A fitted model's guesses for known or invented materials:

K2CaNiF6 (space group Fm-3m) by ML-r2SCAN+U => mean electron effective mass 13.5 m_e
Rb4MgMn3F12 (space group Im-3m) by ML-r2SCAN+U => mean electron effective mass 0.50 m_e
CsRb2TaPo4 (space group I-42m) by ML-r2SCAN+rVV10 => mean electron effective mass 0.83 m_e
orthorhombic RbZn$_2$AlS$_4$ (space group I222) by ML-r2SCAN+rVV10 => mean electron effective mass 0.30 m_e
orthorhombic AgMnAuO$_4$ (space group Imma) by ML-r2SCAN+U => mean electron effective mass 1.20 m_e
tetragonal Ca$_3$SiO$_5$ (tricalcium silicate) (space group P4/nmm) by ML-r2SCAN+rVV10 => mean electron effective mass 0.53 m_e
monoclinic Ba$_7$Na$_2$Zn$_2$O$_{20}$ (space group C2/m) by ML-r²SCAN => mean electron effective mass 1.09 m_e
rhombohedral Gd$_3$GaPo$_4$O$_{12}$F$_4$ (space group R-3m) by ML-r²SCAN => mean electron effective mass 0.88 m_e
rhombohedral Na$_4$In$_3$BO$_8$ (space group R-3m) by ML-r²SCAN => mean electron effective mass 0.36 m_e
trigonal CsW$_3$Cl$_9$ (space group P-31m) by ML-r2SCAN+U => mean electron effective mass 20.4 m_e
HgCd3Te4 (space group P-43m) by ML-r2SCAN+rVV10 => mean electron effective mass 0.070 m_e
Lu2SiBr2 (space group R-3m) by ML-r2SCAN, without spin-orbit coupling, over all directions => mean electron effective mass 0.35 m_e
triclinic TiNb$_2$O$_7$ (titanium niobium oxide) (space group P-1) by ML-r²SCAN => mean electron effective mass 1.26 m_e
Sr3O2(AsO4) (space group Cmc21) by ML-r²SCAN => mean electron effective mass 4.7 m_e
monoclinic LiYCl$_4$ (space group P2/m) by ML-r2SCAN+rVV10 => mean electron effective mass 1.09 m_e
triclinic C$_{13}$H$_{16}$F$_3$NO (space group P-1) by ML-r2SCAN+rVV10 => mean electron effective mass 7.1 m_e
LaCr2VO6 (space group R3) by ML-r2SCAN+U => mean electron effective mass 8.7 m_e
tetragonal AlGa$_2$Br$_9$ (space group I4$_1$/amd) by ML-r2SCAN+rVV10 => mean electron effective mass 0.61 m_e
orthorhombic Ag$_2$AlF$_5$ (space group Cmcm) by ML-r²SCAN => mean electron effective mass 0.59 m_e
monoclinic SrSc$_2$P$_2$ (space group P2$_1$/c) by ML-r²SCAN => mean electron effective mass 1.54 m_e
NiAu2ZrO4 (space group C2/m) by ML-r2SCAN+U => mean electron effective mass 0.71 m_e
Mn2SnF6 (space group P-31m) by ML-r2SCAN+U => mean electron effective mass 0.75 m_e
monoclinic CuMgHgAlTe$_4$ (space group P2$_1$/c) by ML-r2SCAN+rVV10 => mean electron effective mass 0.196 m_e
CaThMo3Se12 (space group P6322) by ML-r²SCAN => mean electron effective mass 3.1 m_e